These calculated values have been blurred a little, so none is exact

With approximate HSE06, we obtain for Ge on Si's site next to S on O's site in α-quartz SiO2 a ε(+1/0) above the valence band maximum of 1.77 eV.
With approximate HSE06, we obtain for beryllium substituting for aluminum paired with a Li_Al substitution in wurtzite AlN a transition level above valence band (+1/0) of 1.11 eV.
Calculations on a nearest-neighbor pair of an extra, interstitial fluorine atom and lutetium at a hafnium site in monoclinic HfO2 with approximate HSE06 (remark: Lu_Hf–F_i(+1) can rearrange into a lower defect; the host may rearrange around Lu_Hf–F_i(+1); a lower state of Lu_Hf–F_i(+1) may be missing; Lu_Hf–F_i(0) can rearrange into a lower defect; the host may rearrange around Lu_Hf–F_i(0); Lu_Hf–F_i can rearrange into a lower defect) yield a transition level above valence band (+1/0) of 0.58 eV.
Calculations on N substituting for O next to a Li_i interstitial in wurtzite ZnO (P63mc) with approximate HSE06 (remark: N_O–Li_i(+4) may not be converged) yield a location of ε(+4/+1) above the valence band edge of 0.83 eV.
Calculations on a complex of a Be atom occupying a Ga site and a missing As atom in CuAu-I ordered InGaAs2 (an ordered alloy) with approximate HSE06 yield a transition level above valence band (+2/0) of 0.31 eV.
Calculations on a complex of N replacing an O atom and a vacancy on the O site in rhombohedral LaAlO3 with approximate HSE06 yield a transition level above valence band (+2/+1) of 2.32 eV.
Calculations on a missing Zn atom paired with a H interstitial in zinc-blende ZnS (F-43m) with approximate HSE06 (remark: the host may rearrange around v_Zn–H_i(+1)) yield a location of ε(+1/-1) above the valence band edge of 1.36 eV.
Calculations on a V_Ga vacancy in monoclinic Ga2O3 with approximate HSE06 (remark: v_Ga(+2) can rearrange into a lower defect; the host may rearrange around v_Ga(+2); v_Ga(+1) can rearrange into a lower defect; the host may rearrange around v_Ga(+1); v_Ga can rearrange into a lower defect) yield a +2/+1 thermodynamic level (from VBM) of 0.78 eV.
Calculations on the nearest-neighbour pair of Mg substituting for Si and a vacancy on the Si sublattice in 4H-SiC with approximate HSE06 (remark: Mg_Si–v_Si(+2) can rearrange into a lower defect; Mg_Si–v_Si can rearrange into a lower defect; at or just beyond a band edge in HSE06) yield a ε(+2/+1) above the valence band maximum of 0.42 eV.
Calculations on a complex of C on the B site and C in place of one B atom in h-BN with approximate HSE06 yield a 0/-1 thermodynamic level (from VBM) of 5.12 eV.
With approximate HSE06, we obtain for Na on Ca's site next to Na on Ca's site in CaF2 (Fm-3m) a -1/-2 level, VBM-referenced of 1.74 eV.
With approximate HSE06, we obtain for the 1NN complex of a vacant O site with Al occupying one Ge site in tetragonal GeO2 a +1/-1 level relative to the VBM of 2.92 eV.
Calculations on the Mn_Ga-Ga_i complex in wurtzite GaN (P63mc) with approximate HSE06 (remark: Mn_Ga–Ga_i(+2) has rearranged away from the named sites; Mn_Ga–Ga_i(+1) has rearranged away from the named sites) yield a transition level above valence band (+2/+1) of 2.04 eV.
Calculations on a nearest-neighbor pair of a Ta_Sn substitution and nitrogen substituting for oxygen in rutile SnO2 (P42/mnm) with approximate HSE06 yield a +1/0 level, VBM-referenced of 1.62 eV.
With approximate HSE06, we obtain for the Al-on-Zr substitution with Al at a site normally held by Zr as its nearest neighbour in m-ZrO2 (remark: the host may rearrange around Al_Zr–Al_Zr(+1); a lower state of Al_Zr–Al_Zr(+1) may be missing) a +1/0 level relative to the VBM of 0.81 eV.
With approximate HSE06, we obtain for an extra Co atom between lattice sites paired with the Ge_Si substitutional defect at nearest-neighbour distance in diamond cubic Si (Fd-3m) (remark: at or just beyond a band edge in HSE06) a +1/0 ionization level above the VBM of 1.06 eV.
Calculations on a vacancy on the sulfur site beside a missing sulfur atom in bulk 2H-MoS2 with approximate HSE06 yield a transition level above valence band (0/-1) of 0.6 eV.
Calculations on substitutional Y on the Hf sublattice next to Y replacing a Hf atom in zircon-type HfSiO4 with approximate HSE06 yield a 0/-1 level relative to the VBM of 0.92 eV.
Calculations on C at a Si site paired with C on the Si site in β-Si3N4 with approximate HSE06 yield an energy of the +1/0 transition above the valence band top of 1.22 eV.
Calculations on substitutional C on the La sublattice in hexagonal La2O3 with approximate HSE06 (remark: C_La(-3) can rearrange into a lower defect; C_La can rearrange into a lower defect; the host may rearrange around C_La(-4); the host may rearrange around C_La(-3)) yield a -3/-4 level, VBM-referenced of 3.91 eV.
Calculations on the S_P-V_P complex in zinc-blende GaP with approximate HSE06 (remark: S_P–v_P(-1) can rearrange into a lower defect; the host may rearrange around S_P–v_P(-1); S_P–v_P(-2) can rearrange into a lower defect; S_P–v_P can rearrange into a lower defect) yield a ε(-1/-2) above the valence band maximum of 2.2 eV.
With approximate HSE06, we obtain for Sr occupying one Hf site directly beside Y on the Zr sublattice in Hf0.5Zr0.5O2 in hafnia's polar orthorhombic form, with Hf and Zr in alternate (001) planes (remark: the host may rearrange around Sr_Hf–Y_Zr(0)) a transition level above valence band (0/-1) of 0.83 eV.